Surrogate-model predictions

1. α-Al2O3 [R-3c], Mg on Al's site next to Si on O's site: surrogate HSE06 binding energy (positive if they attract) (Mg_Al(-1) + Si_O(0) → Mg_Al–Si_O(-1)) 0.09 eV
2. HfO2 [P21/c], B migration by the interstitial mechanism, monoclinic, charge -1: ML-predicted r2SCAN migration barrier 1.88 eV
3. 4H-SiC [P63mc], interstitial Na next to interstitial O: ML-predicted HSE06 binding energy (positive if they attract) (Na_i(+1) + O_i(-2) → Na_i–O_i(-1)) 1.44 eV
4. wurtzite gallium(III) nitride, substitutional tin on the gallium site paired with substitutional phosphorus on the gallium site: surrogate HSE06 binding energy (positive if they attract) (P_Ga(0) + Sn_Ga(+1) → P_Ga–Sn_Ga(+1)) 0.45 eV
5. 2H-molybdenum(IV) sulfide [No. 194], substitutional niobium on the molybdenum site paired with substitutional manganese on the molybdenum site: ML-estimated HSE06 binding energy (positive if they attract) (Mn_Mo(+1) + Nb_Mo(-1) → Mn_Mo–Nb_Mo(0)) 0.35 eV
6. 2H-tungsten(IV) selenide [No. 194], substitutional lutetium on the tungsten site paired with substitutional boron on the tungsten site: ML-HSE06 (remark: shallow levels aren't counted) transition level below conduction band (0/-1) 1.03 eV
7. beta-gallia [No. 12], interstitial fluorine atom paired with substitutional chlorine on the oxygen site: estimated HSE06 binding energy (positive if they attract) (between neutral defects) 3.68 eV
8. MgO [Fm-3m], Se on O's site next to Ti on Mg's site: ML-estimated HSE06 binding energy (positive if they attract) (Se_O(0) + Ti_Mg(0) → Se_O–Ti_Mg(0)) 0.51 eV
9. ordered zinc blende Si0.5Ge0.5 [No. 216], interstitial tantalum diffusion, q=+2: ML-estimated HSE06 migration barrier 2.22 eV
10. CuAu-I ordered InGaAs2 [P-4m2], Al on Ga's site next to interstitial F, an ordered alloy: ML-estimated HSE06 binding energy (positive if they attract) (Al_Ga(0) + F_i(-1) → Al_Ga–F_i(-1)) 0.21 eV
11. ordered Hf0.5Zr0.5O2 [No. 7], substitutional yttrium on the zirconium site paired with substitutional arsenic on the oxygen site, an ordered alloy: surrogate HSE06 binding energy (positive if they attract) (between neutral defects) 2.31 eV
12. rutile (titania), substitutional iodine on the oxygen site paired with substitutional fluorine on the oxygen site: ML-predicted HSE06 binding energy (positive if they attract) (F_O(+1) + I_O(+1) → F_O–I_O(+2)) 0.12 eV